At the ML-r2SCAN+rVV10 with HSE06 band edges level, rhombohedral Bi2Te2Se(0001) on top of cubic KZnF3(100) shows a VBO (Bi2Te2Se − KZnF3) of 2.36 eV.

According to ML-r2SCAN+rVV10 with HSE06 band edges, trigonal BaZnO2(01-12) on top of orthorhombic CsPbBr3(010) has a VBO (BaZnO2 − CsPbBr3) of -1.48 eV.

At the ML-r2SCAN+rVV10 with HSE06 band edges level, tetragonal PbF4(001) on top of hexagonal MoSe2(0001) shows a VBO (PbF4 − MoSe2) of -3.61 eV.

At the ML-r2SCAN+rVV10 with HSE06 band edges level, Cc Ga2S3(010) on P63/mmc MoS2(0001) shows a VBO (Ga2S3 − MoS2) of -0.46 eV.

According to ML-r2SCAN+rVV10 with HSE06 band edges, Pnma PrScO3(100) on F-43m InP(111)A, fit 2 (remark: 4f levels left out) has a VBO (PrScO3 − InP) of -2.70 eV.

According to ML-r2SCAN+rVV10 with HSE06 band edges, Fm-3m PbF2(110) on Pna21 MgGeN2(010) has a VBO (PbF2 − MgGeN2) of -1.45 eV.

According to ML-r2SCAN+rVV10 with HSE06 band edges, orthorhombic CaTiO3(001) on top of rhombohedral GeTe(11-20) has a VBO (CaTiO3 − GeTe) of -3.66 eV.

According to ML-r2SCAN+rVV10 with HSE06 band edges, rhombohedral NaNO3(0001) on top of rhombohedral Sb2Te2Se(0001) has a VBO (NaNO3 − Sb2Te2Se) of -3.31 eV.

According to ML-r2SCAN+rVV10 with HSE06 band edges, cubic Mg2Ge(110) on top of cubic PbTe(100) has a VBO (Mg2Ge − PbTe) of 0.76 eV.

At the ML-r2SCAN+rVV10 with HSE06 band edges level, tetragonal CaMoO4(112) on top of rhombohedral LaCuO2(01-12) shows a VBO (CaMoO4 − LaCuO2) of -2.30 eV.

At the ML-r2SCAN+rVV10 with HSE06 band edges level, cubic ScPtSb(110) on top of orthorhombic Si2CN4(100) shows a VBO (ScPtSb − Si2CN4) of 2.81 eV.

According to ML-r2SCAN+rVV10 with HSE06 band edges, cubic SrS(100) on top of tetragonal InGaSb2(112) [zincblende (110)] has a VBO (SrS − InGaSb2) of -1.88 eV.

According to ML-r2SCAN+rVV10 with HSE06 band edges, monoclinic GdNbO4(110) on top of trigonal CaMg2Bi2(10-11) (remark: 4f levels left out) has a VBO (GdNbO4 − CaMg2Bi2) of -4.75 eV.

According to ML-r2SCAN+rVV10 with HSE06 band edges, orthorhombic NiFe2O4(100) [spinel (110)] on top of γ-Sr2GeSe4(010) has a VBO (NiFe2O4 − Sr2GeSe4) of -0.51 eV.

At the ML-r2SCAN+rVV10 with HSE06 band edges level, orthorhombic YF3(010) on top of orthorhombic RuSb2(010) shows a VBO (YF3 − RuSb2) of -5.60 eV.

According to ML-r2SCAN+rVV10 with HSE06 band edges, tetragonal Sr2ZnN2(001) on top of tetragonal SnO2(110) has a VBO (Sr2ZnN2 − SnO2) of 3.08 eV.

According to ML-r2SCAN+rVV10 with HSE06 band edges, P-3m1 CaMg2N2(0001) on Fd-3m C(100) has a VBO (CaMg2N2 − C) of 0.54 eV.

At the ML-r2SCAN+rVV10 with HSE06 band edges level, cubic InAs(110) on top of tetragonal MgF2(101), coincidence cell 2 shows a VBO (InAs − MgF2) of 5.60 eV.

According to ML-r2SCAN+rVV10 with HSE06 band edges, Fm-3m Mg2Si(111) on P4mm PbTiO3(100) has a VBO (Mg2Si − PbTiO3) of 2.60 eV.

According to ML-r2SCAN+rVV10 with HSE06 band edges, I41/amd CaCrO4(100) on F-43m ScNiSb(110) has a VBO (CaCrO4 − ScNiSb) of -3.55 eV.

According to ML-r2SCAN+rVV10 with HSE06 band edges, cubic FeSi(110) on top of orthorhombic AgCuS(010) has a VBO (FeSi − AgCuS) of -0.13 eV.

At the ML-r2SCAN+rVV10 with HSE06 band edges level, trigonal SrMg2As2(0001) on top of ferroelectric orthorhombic HfO2(210) shows a VBO (SrMg2As2 − HfO2) of 3.56 eV.

At the ML-r2SCAN+rVV10 with HSE06 band edges level, hexagonal WSe2(0001) on top of orthorhombic LaGaO3(100) shows a VBO (WSe2 − LaGaO3) of 2.37 eV.

At the ML-r2SCAN+rVV10 with HSE06 band edges level, cubic InSb(111)A on top of SrCd2Sb2(0001) [P-3m1] shows a VBO (InSb − SrCd2Sb2) of 0.06 eV.